Estimated by a model fitted to DFT

At the estimated HSE06 level, the first-neighbour pair formed by a single Al atom replacing Hf and the Si-on-Zr substitution in Hf0.5Zr0.5O2 in hafnia's polar orthorhombic form, with Hf and Zr in alternate (001) planes (remark: shallow levels aren't counted) shows a thermodynamic +1/0 level above the valence band of 0.96 eV.